Estimates from a network trained on simulations for real and hypothetical materials.

## Cd2Bi3I2Br11 in P-6m2, Pb on Bi's site
ML-HSE06 results
remark: further charges may be stable
transition level above valence band (+1/0): 0.51 eV

## In(101)–ilmenite-type ZnTiO₃(0001) interface
ML-r²SCAN+rVV10 with HSE06 band edges results
electron barrier: 1.57 eV

## amorphous Al93Te7 oxide
ML-r²SCAN+rVV10 results
remark: a learned potential made the glass
formation energy: -3.07 eV/atom

## Hf₃Ba₄S₁₀ in I4/mmm, tetragonal
ML-r²SCAN+rVV10 results
mean lattice thermal conductivity with one isotope of each element at 300 K by the Boltzmann equation in r2SCAN: 2.01 W/(m K)

## ScNiSi/InP(110) interface
ML-r²SCAN with HSE06 band edges results
remark: this method failed a lab check
electron barrier: 0.19 eV

## NdCuS2 in P21/c, Si on S's site, in the growth that favours it most
ML-r²SCAN with HSE06 band edges results
remark: further charges may be stable
formation energy with Fermi level in mid gap: 3.61 eV

## Ir₃V₅F in I4/mcm, tetragonal, (110) face
ML-r²SCAN results
work function: 4.25 eV

## AgSrGe₃Br₉ in Fmm2, orthorhombic
ML-r²SCAN+rVV10 results
formation energy: -0.89 eV/atom

## bilayer of MgAl₂Se₄
ML-r²SCAN+rVV10 results
remark: this method failed a lab check
work of separation: 0.234 J/m²

## Sm2Si2Ni2PdRh in P4/mmm
ML-r²SCAN results
resistivity at 300 K: 34.8 μΩ cm

## Sn₂InRh in Cmcm, orthorhombic, neutral Sn vacancy (VSn), Sn-rich
ML-r²SCAN results
formation energy: 0.48 eV

## Ni₂Sr₃Ba₃O₈ in Pnnm, orthorhombic
ML-HSE06 results
electronic permittivity: 3.81

## OsNbTi in Cmcm, orthorhombic, (001) face
ML-r²SCAN results
work function: 4.51 eV

## HfTl₂F₆ in P3̄m1, trigonal, (0001) face
ML-r²SCAN results
ionization potential: 7.45 eV

## LaTeI in Pmmn, interstitial Co
an ML model of the study of a defect (r²SCAN+rVV10, against HSE06's band edges, with one trapped carrier's self-interaction removed) results
remark: further charges may be stable
defect's formation energy in mid-gap, under the growth that favours it: 1.44 eV

## Al₂Ni in Fm3̄m, cubic, (100) face
ML-LDA results
surface energy: 2.08 J/m2

## NaRbH₂O₂ in P6₃cm, hexagonal
ML-r²SCAN results
hole mass: 8.5 m_e

## LaBi7Ti6O24 in P1
ML-r²SCAN results
electron effective mass: 1.34 m_e

## Pd3ScB2 in Pmma
ML-r²SCAN results
bulk modulus: 188 GPa

## FeCs₃Br₄F in Cm, monoclinic
ML-r²SCAN+U results
estimated band gap: 3.33 eV

## Ti₈Sr₈N₁₅ in P4̄m2, tetragonal
ML-r²SCAN results
shear modulus: 53 GPa

## LaGa2 on O-terminated diamond(001)
ML-r²SCAN with HSE06 band edges results
remark: this method failed a lab check
electron barrier: 3.97 eV

## Al₄Zn₇Cd₃Se₁₅ in I4̄, tetragonal
ML-r²SCAN results
electronic permittivity by r2SCAN: 6.22

## amorphous Ga52Te32Se16
ML-r²SCAN+rVV10 results
remark: a learned potential made the glass
formation energy: -0.35 eV/atom

## PdI₂O₆ in P2₁/c, monoclinic, O vacancy (VO)
ML-r²SCAN+rVV10 with HSE06 band edges results
remark: further charges may be stable
transition level above valence band (0/-1): 2.09 eV

## PtCaSrSO₇ in P1, triclinic
ML-r²SCAN results
estimated band gap: 2.07 eV

## La₀.₅Y₀.₅Al₀.₅Sc₀.₅O₃/BiScO₃ on BaSn₀.₅Ti₀.₅O₃(001)
an ML model of a dielectric-dependent hybrid+SOC results
remark: this method failed a lab check
hole barrier from the first layer into the second: -0.87 eV

## HfSc5CoNi5 in Pm-3m
ML-r²SCAN results
shear modulus: 52 GPa

## InMg₂AgSe₄ in Cm, monoclinic, Na interstitial defect (Naᵢ)
an ML model of the study of a defect (r²SCAN+rVV10, against HSE06's band edges) results
remark: further charges may be stable
defect's formation energy in mid-gap, under the growth that favours it: 0.72 eV

## GaBe₂AgTe₄ in I4̄2m, tetragonal, neutral Ag vacancy (VAg), Ag-rich
ML-r²SCAN+rVV10 results
formation energy: 0.51 eV

## K0.5Ag0.5NbO3/AgNbO3 on CaHfO3(001)
an ML model of a dielectric-dependent hybrid+SOC results
remark: this method failed a lab check
electron barrier from the first layer into the second: -0.06 eV

## Mn24Cr2Fe27Te16 in P4/m
ML-r²SCAN results
bulk modulus: 66 GPa